| Compound | Functional | Remark | Predicted optical band gap (Tauc) [eV] |
|---|---|---|---|
| a-Si₀.₈₃B₀.₀₉Zr₀.₀₈O₀.₈N₀.₇₇ | ML-r²SCAN with HSE06's shift | a learned potential made the glass; this method failed a lab check | 3.9 |
| amorphous Nb79Al11Zr10 oxide | ML-r²SCAN with HSE06's shift | a learned potential made the glass; this method failed a lab check | 4.2 |
| amorphous Al40Zn40Zr20 oxide | ML-r²SCAN with HSE06's shift | a learned potential made the glass; this method failed a lab check | 4.5 |
| amorphous Ga44Sn4Ti4Se48 | ML-r²SCAN with HSE06's shift | a learned potential made the glass; this method failed a lab check | 1.4 |
| a-Si₀.₇₉Ba₀.₁₃Ti₀.₀₈O₀.₈₂N₀.₇ | ML-r²SCAN with HSE06's shift | a learned potential made the glass; this method failed a lab check | 3.6 |
| a-Ag₁₂Se₃₅S₅₃ (at.%) | ML-r²SCAN with HSE06's shift | a learned potential made the glass; this method failed a lab check | 1.1 |
| amorphous ZrO₂-doped HfO₂ (20 mol% ZrO₂) | ML-r²SCAN with HSE06's shift | a learned potential made the glass; this method failed a lab check | 5.3 |
| a-Al₂O₃–Nb₂O₅ (68 mol% Al₂O₃, 32 mol% Nb₂O₅) | ML-r²SCAN with HSE06's shift | a learned potential made the glass; this method failed a lab check | 4.4 |
| a-HfO₂–La₂O₃–Nb₂O₅–SnO₂ (75.6 mol% HfO₂, 8.7 mol% La₂O₃, 7.6 mol% Nb₂O₅, 8.1 mol% SnO₂) | ML-r²SCAN with HSE06's shift | a learned potential made the glass; this method failed a lab check | 4.5 |
| a-Al₀.₇₆La₀.₁₇Pb₀.₀₇O₀.₇₆N₀.₄₇ | ML-r²SCAN with HSE06's shift | a learned potential made the glass; this method failed a lab check | 3.9 |
| a-MgO–Al₂O₃ (68.4 mol% MgO, 31.6 mol% Al₂O₃) | ML-r²SCAN with HSE06's shift | a learned potential made the glass; this method failed a lab check | 4.7 |
| a-Al₂O₃–MgO–La₂O₃–Nb₂O₅ (55.7 mol% Al₂O₃, 26.1 mol% MgO, 11.3 mol% La₂O₃, 7 mol% Nb₂O₅) | ML-r²SCAN with HSE06's shift | a learned potential made the glass; this method failed a lab check | 4.9 |
| a-Zr₃₉Sb₁₇Se₄₄ (at.%) | ML-r²SCAN with HSE06's shift | a learned potential made the glass; this method failed a lab check | 1.8 |
| a-ZrO₂–WO₃–Al₂O₃–Sc₂O₃ (60.1 mol% ZrO₂, 24.3 mol% WO₃, 9.2 mol% Al₂O₃, 6.4 mol% Sc₂O₃) | ML-r²SCAN with HSE06's shift | a learned potential made the glass; this method failed a lab check | 4.3 |
| a-Ge₂₀As₅Te₁₇Se₅₈ (at.%) | ML-r²SCAN with HSE06's shift | a learned potential made the glass; this method failed a lab check | 1.4 |
| a-Al₂O₃–SiO₂–HfO₂ (58.7 mol% Al₂O₃, 30.2 mol% SiO₂, 11.1 mol% HfO₂) | ML-r²SCAN with HSE06's shift | a learned potential made the glass; this method failed a lab check | 6.1 |